Surrogate-model predictions

ML-estimated r2SCAN+rVV10 gives the interface between Pd(111) and Al₂O₃(0001) (corundum type) (remark: this method failed a lab check: a work of adhesion's change between two substrates) a work of separation of 1.33 J/m².
ML-estimated r2SCAN+rVV10 predicts that the interface between AgMg(110) and monoclinic tungsten trioxide-type WO₃(001) (remark: this method failed a lab check: a work of adhesion's change between two substrates) has a work of separation of 1.43 J/m².
ML-estimated r2SCAN+rVV10 predicts that Fm3̄m Na₂S(111) covered by Pnma PtSi(101) (remark: this method failed a lab check: work of separation) has a work of separation of 0.66 J/m².
ML-estimated r2SCAN+rVV10 gives P6̄m2 MoC(112̄0) covered by Fm3̄m Cu(100) a work of separation of 3.36 J/m².
ML-estimated r2SCAN+rVV10 gives I4̄2d ZnGeP₂(110) covered by I4/mmm Bi₂O₂Se(101) a work of separation of 0.47 J/m².
ML-estimated r2SCAN+rVV10 predicts that Fm3̄m K₂PdCl₆(111) covered by R3̄m Sb₂Te₃(0001) has a work of separation of 0.23 J/m².
ML-estimated r2SCAN+rVV10 predicts that Fm3̄m PbS(110) covered by I4/mcm Mo₂B(211) (remark: this method failed a lab check: work of separation) has a work of separation of 2.01 J/m².
ML-estimated r2SCAN+rVV10 predicts that Pmn2₁ Cu₂MgSiS₄(010) covered by P6₃/mmc Dy(0001) (remark: this method failed a lab check: work of separation) has a work of separation of 1.9 J/m².
ML-estimated r2SCAN+rVV10 gives P6₃/mmc InGaO₃(0001) covered by Fm3̄m Pd(111) (remark: this method failed a lab check: work of separation) a work of separation of 1.19 J/m².
ML-estimated r2SCAN+rVV10 predicts that Fm3̄m ZrO₂(111) covered by Pmn2₁ Cu₂ZnSiS₄(010) has a work of separation of 0.74 J/m².
ML-estimated r2SCAN+rVV10 predicts that the interface between Fe(110) and rock salt-type ZrC(001) (remark: this method has passed no lab check, and failed one on pairs that react) has a work of separation of 3.16 J/m².
ML-estimated r2SCAN+rVV10 gives I4̄2m Cu₂ZnSiTe₄(110) covered by P3₂21 SiO₂(101̄1) a work of separation of 1.66 J/m².
ML-estimated r2SCAN+rVV10 gives Fm3̄m Pd(100) covered by Cmcm YSi(010) a work of separation of 3.71 J/m².
ML-estimated r2SCAN+rVV10 gives the interface between Tl(0001) and CrB-type VB(101) (remark: this method has passed no lab check, and failed one on pairs that react) a work of separation of 1.74 J/m².
ML-estimated r2SCAN+rVV10 gives the interface between Pd(001) and Ta-terminated TaN(101̄2) (tungsten carbide type) (remark: this method has passed no lab check, and failed one on pairs that react) a work of separation of 4.96 J/m².
ML-estimated r2SCAN+rVV10 predicts that F4̄3m CuI(110) covered by P4mm PbTiO₃(210) has a work of separation of 0.53 J/m².
ML-estimated r2SCAN+rVV10 gives the interface between Pb(001) and fluorite-type NiSi₂(110) (remark: this method has passed no lab check, and failed one on pairs that react) a work of separation of 1.12 J/m².
ML-estimated r2SCAN+rVV10 gives Fm3̄m Co(111) covered by P6₃/mmc Hf₂S(101̄0) a work of separation of 2.92 J/m².
ML-estimated r2SCAN+rVV10 gives C2/m NbAs2(001) on Pm-3m TmMg(110) a work of separation of 3.63 J/m².
ML-estimated r2SCAN+rVV10 predicts that I4/mmm In(110) on I-42d CdSnAs2(110) (remark: this method failed a lab check: work of separation) has a work of separation of 0.95 J/m².
ML-estimated r2SCAN+rVV10 gives Fm3̄m Pt(111) covered by Fd3̄m LaRh₂(111) a work of separation of 3.77 J/m².
ML-estimated r2SCAN+rVV10 gives Pm3̄m TbZn(100) covered by Fm3̄m TiN(100) a work of separation of 2.14 J/m².
ML-estimated r2SCAN+rVV10 predicts that Fm-3m Th(100) on Pm-3m LaSn3(111) has a work of separation of 2.14 J/m².
ML-estimated r2SCAN+rVV10 predicts that F4̄3m GaAs(110) covered by I4/mcm V₅Si₃(110) (remark: this method failed a lab check: work of separation) has a work of separation of 2.58 J/m².
ML-estimated r2SCAN+rVV10 predicts that F4̄3m ZnSe(100) covered by P6₃/mmc Hf(101̄1) (remark: this method failed a lab check: work of separation) has a work of separation of 2.34 J/m².
ML-estimated r2SCAN+rVV10 predicts that P4/mmm FePt(101) covered by P6₃/mmc Ti₂GaC(0001) has a work of separation of 4.8 J/m².
ML-estimated r2SCAN+rVV10 predicts that Fm3̄m TaN(100) covered by P6₃/mmc Mo₂GaC(0001) has a work of separation of 4.19 J/m².
ML-estimated r2SCAN+rVV10 gives P63/mmc Zr(0001) on Cmc21 BaZnF4(010) (remark: this method failed a lab check: work of separation) a work of separation of 0.96 J/m².
ML-estimated r2SCAN+rVV10 gives Pm3̄m CsPbCl₃(100) covered by Cmc2₁ Ca₃Ti₂O₇(100) a work of separation of 0.88 J/m².
ML-estimated r2SCAN+rVV10 gives Imm2 Cu2SnTe3(010) on Pm-3m PdCu3(100) a work of separation of 1.72 J/m².
ML-estimated r2SCAN+rVV10 gives Pnma SrRuO₃(010) covered by I4/mcm Cr₅B₃(101) a work of separation of 4.85 J/m².
ML-estimated r2SCAN+rVV10 predicts that Fm3̄m Au(111) covered by P6₃mc MoN(112̄0) has a work of separation of 2.4 J/m².